Estimates, from a fitted model

# ML-estimated bulk modulus [GPa]; ML-estimated atomic volume [Å³]; ML-estimated heat of formation [eV/atom]
Cu₃Co 150, 11.6, 0.07
Mn₀.₈₀₁₅Ca₀.₁₄₁₄O 140, 11.3, -2.22
MgRu 130, 15.7, -0.02
SrSiPtO₅ 120, 12.8, -2.33
InRu 170, 16.6, -0.06
Co₂.₇Cu₀.₃Br₀.₉₈O₀.₀₅ 59, 15.8, -0.18
Ba₂Sr₃Li₈H₁₈ 35, 11.9, -0.54
ErSbSe 75, 25, -1.45
Li2VO3 [C2/m] 100, 8.7, -2.50
La₃P₂N₆ 130, 14.2, -1.45
Ti₃Si₀.₇₆Ge₀.₂₄C₂ 180, 12.0, -0.89
P₂NO₅F₃ 15, 13.7, -1.88
Te₂Pd₀.₉₂Au₀.₀₈ 63, 24, -0.29
CrGa₃Pd₆ 160, 14.5, -0.53
Ba2GeSi3 36, 28, -0.54
FeSb 80, 17.7, -0.08
Ir0.3Ru0.7 [Fm-3m] 320, 13.7, -0.01
Na₂PtBr₄ 15, 29, -1.23
Dy₃Cu₂Ni₆Ge₃Pb₃ 100, 17.0, -0.49
LaAl₀.₄₆Ni₄.₅₄ 130, 14.6, -0.32
Cd₂NiO₂Cu₂Ti₂ 140, 13.1, -1.01
Li₁.₉K₀.₁Te [Fm-3m, #225] 26, 24, -1.19
BTlSe2 29, 23, -0.31
NaCaF₃ 57, 13.8, -3.72
K₁.₆Na₀.₄MgC₂O₆ 55, 12.2, -2.15
Sr2MgO4 100, 13.8, -2.72
ScB₀.₂₅La₀.₇₅O₃ 160, 12.7, -3.80
In₀.₅₃₃₆B₀.₀₀₅₄Nb₃Te₄ 74, 25, -0.53
Gd2YTaH2O8 130, 11.8, -3.15
KEuCo₄As₄ 47, 18.4, -0.54
K₂PdBr₆ (potassium hexabromopalladate) 16, 30, -1.12
BaMg(TiO₃)₂ 130, 11.7, -3.35